trigonal MgAl₂C₂ [P-3m1, trigonal], C interstitial / ML-HSE06 (remark: further charges may be stable) / transition level above valence band (0/-1): 1.56 eV
amorphous hafnium boron oxide (Hf₀.₅₂B₀.₄₈O₁.₇₆) / ML-r2SCAN+rVV10 (remark: a learned potential made the glass) / Young's modulus: 103 GPa